{"formula": "KGe3AsP2", "sg": "#62", "xc": "ML-r2SCAN+rVV10", "P-wave velocity VP [km s⁻¹]": 3.7}
{"formula": "Sc2Ir4GeTi", "sg": "#38", "xc": "ML-r2SCAN", "P-wave velocity VP [km s⁻¹]": 4.9}
{"formula": "RbLiSO4", "sg": "#173", "xc": "ML-r2SCAN", "P-wave velocity VP [km s⁻¹]": 4.4}
{"formula": "SiIrO4", "sg": "#7", "xc": "ML-r2SCAN", "P-wave velocity VP [km s⁻¹]": 6.7}
{"formula": "Sr2Pt4Te3", "sg": "I-4m2", "xc": "ML-r2SCAN", "P-wave velocity VP [km s⁻¹]": 3.2}
{"formula": "intermetallic Cu4Pd3Ag", "sg": "#71", "xc": "ML-r2SCAN", "P-wave velocity VP [km s⁻¹]": 4.6}
{"formula": "intermetallic PuPd2Ni2", "sg": "#129", "xc": "ML-r2SCAN", "P-wave velocity VP [km s⁻¹]": 4.1}
{"formula": "Li15PdTe8 (lithium palladium telluride)", "sg": "#216", "xc": "ML-r2SCAN", "P-wave velocity VP [km s⁻¹]": 3.5}
{"formula": "intermetallic MgBa3Rh4", "sg": "#47", "xc": "ML-r2SCAN", "P-wave velocity VP [km s⁻¹]": 3.4}
{"formula": "Cr4P2O9", "sg": "P-3c1", "xc": "ML-r2SCAN+U", "P-wave velocity VP [km s⁻¹]": 8.8}
{"formula": "intermetallic Cs7Ag4", "sg": "#12", "xc": "ML-r2SCAN", "P-wave velocity VP [km s⁻¹]": 2.1}
{"formula": "intermetallic Zr13Ti2", "sg": "#2", "xc": "ML-r2SCAN", "P-wave velocity VP [km s⁻¹]": 4.9}